Surrogate-model predictions

formula  functional  work of separation [J m-2]
Cmcm AgCuS(001) on P-3m1 MgBr2(0001)  ML-r²SCAN+rVV10  0.22
Fm-3m K2SnCl6(100) on P-421m BaS3(100)  ML-r²SCAN+rVV10  0.42